Estimates from a network trained on simulations for possibly hypothetical materials:

an ML model of a dielectric-dependent hybrid with spin–orbit coupling run on NaNbO3/CaHfO3 heterostructure on a (001) GdScO3 substrate (remark: this method failed a lab check) finished: conduction band discontinuity ΔEc (positive if higher in CaHfO3) = 3.08 eV
an ML model of a dielectric-dependent hybrid with spin–orbit coupling run on β-AlGaO3/β-Ga2O3 heterostructure on a (−201) β-Al0.25Ga1.75O3 substrate (remark: this method failed a lab check) finished: conduction band discontinuity ΔEc (positive if higher in β-Ga2O3) = -0.85 eV
an ML model of a dielectric-dependent hybrid with spin–orbit coupling run on β-Al0.5In0.5GaO3/β-Al0.25Ga1.75O3 heterostructure on a (001) β-Al0.75Ga1.25O3 substrate (remark: this method failed a lab check) finished: conduction band discontinuity ΔEc (positive if higher in β-Al0.25Ga1.75O3) = 0.33 eV
an ML model of a dielectric-dependent hybrid with spin–orbit coupling run on β-Al1.5In0.5O3/β-Al0.75Ga1.25O3 on β-Al0.25Ga1.75O3(−201) (remark: this method failed a lab check) finished: conduction band discontinuity ΔEc (positive if higher in β-Al0.75Ga1.25O3) = -0.38 eV
an ML model of a dielectric-dependent hybrid with spin–orbit coupling run on SrHfO3/LaAl0.75In0.25O3 heterostructure on a (001) Ba0.5Pb0.5Zr0.5Ge0.5O3 substrate (remark: this method failed a lab check) finished: conduction band discontinuity ΔEc (positive if higher in LaAl0.75In0.25O3) = 0.09 eV
an ML model of a dielectric-dependent hybrid with spin–orbit coupling run on β-Al0.5Ga1.5O3/β-Al0.75In0.25GaO3 heterostructure on a (−201) β-In0.25Ga1.75O3 substrate (remark: this method failed a lab check) finished: conduction band discontinuity ΔEc (positive if higher in β-Al0.75In0.25GaO3) = 0.23 eV
an ML model of a dielectric-dependent hybrid with spin–orbit coupling run on Sr0.5Pb0.5TiO3/LaAl0.5Lu0.5O3 heterostructure on a (001) SrTiO3 substrate (remark: this method failed a lab check) finished: conduction band discontinuity ΔEc (positive if higher in LaAl0.5Lu0.5O3) = 3.15 eV
an ML model of a dielectric-dependent hybrid with spin–orbit coupling run on SrSnO3/LaScO3 on SrHf0.5Sn0.5O3(001) (remark: this method failed a lab check) finished: conduction band discontinuity ΔEc (positive if higher in LaScO3) = 2.58 eV
an ML model of a dielectric-dependent hybrid with spin–orbit coupling run on LaInO3/BiLuO3 heterostructure on a (001) CaZrO3 substrate (remark: this method failed a lab check) finished: conduction band discontinuity ΔEc (positive if higher in BiLuO3) = -0.46 eV
an ML model of a dielectric-dependent hybrid with spin–orbit coupling run on β-Y2O3/β-Al0.5In0.5GaO3 heterostructure on a (010) β-Al0.25In0.25Ga1.5O3 substrate (remark: this method failed a lab check) finished: conduction band discontinuity ΔEc (positive if higher in β-Al0.5In0.5GaO3) = -1.85 eV
an ML model of a dielectric-dependent hybrid with spin–orbit coupling run on La0.5Bi0.5Al0.25Sc0.75O3/KNbO3 heterostructure on a (001) SrTiO3 substrate (remark: this method failed a lab check) finished: conduction band discontinuity ΔEc (positive if higher in KNbO3) = -1.71 eV
an ML model of a dielectric-dependent hybrid with spin–orbit coupling run on PbSn0.25Ti0.75O3/PbTi0.75Ge0.25O3 heterostructure on a (001) Sr0.5Ca0.5TiO3 substrate (remark: this method failed a lab check) finished: conduction band discontinuity ΔEc (positive if higher in PbTi0.75Ge0.25O3) = 0.11 eV